{"compound": "SrAl₂ThS₆", "space_group": "Cmcm", "method": "ML-DFT-r2SCAN", "ε_elec from r2SCAN": 5.20}
{"compound": "Ga₀.₁₂₅In₀.₈₇₅As/AlSb, strained to InP₀.₅Sb₀.₅ (001)", "method": "ML-HSE06 with spin–orbit coupling", "remark": "this method failed a lab check", "conduction band lineup (AlSb measured from In₀.₈₇₅Ga₀.₁₂₅As) [eV]": 1.46}
{"compound": "Ta10Ge3Se2", "space_group": "Cmme", "method": "ML-r2SCAN+rVV10", "bulk elastic modulus [GPa]": 130}
{"compound": "KNa3B10Au2O18", "space_group": "P-1", "method": "ML-DFT-r2SCAN", "electron effective mass [m₀]": 1.48}
{"compound": "silicon magnesium hafnium oxynitride glass (Mg/(Si+Mg+Hf) = 0.35, Hf/(Si+Mg+Hf) = 0.06, N/(N+O) = 0.44)", "method": "ML-r2SCAN+rVV10", "remark": "a learned potential made the glass", "ΔEf [eV/atom]": -2.17}
{"compound": "Hf2WRu5B2", "space_group": "P4/mbm", "method": "ML-DFT-r2SCAN", "Drude plasma energy ħΩ_p [eV]": 2.58}
{"compound": "a-SiO₂/a-HfO₂ interface with Sc–Te oxide interlayer (cation ratio 50:50)", "method": "ML-DFT-r2SCAN", "remark": "a learned potential made the glass; this method failed a lab check; the HfO2 is largely crystalline", "Vth change [V]": -0.478}
{"compound": "CoS", "space_group": "P4/nmm", "method": "ML-DFT-r2SCAN", "bulk elastic modulus [GPa]": 32.1}
{"compound": "CeHfPt2O8", "space_group": "I-4m2", "method": "ML-DFT-HSE06", "predicted VBM–CBM gap [eV]": 2.31}
{"compound": "InP₀.₁₈₇₅As₀.₈₁₂₅/Al₀.₁₈₇₅In₀.₈₁₂₅As, strained to InAs₀.₈₇₅P₀.₁₂₅ (001)", "method": "ML-HSE06 with spin–orbit coupling", "remark": "this method failed a lab check", "valence band lineup (InAs₀.₈₁₂₅P₀.₁₈₇₅ measured from In₀.₈₁₂₅Al₀.₁₈₇₅As) [eV]": 0.01}
{"compound": "BiNbSe", "space_group": "C2/m", "method": "ML-DFT-r2SCAN", "bulk elastic modulus [GPa]": 60}
{"compound": "interface between Ti₃Au and InAlP₂ (110)", "method": "ML-DFT-r2SCAN", "areal energy density of the interface [J m⁻²]": -0.12}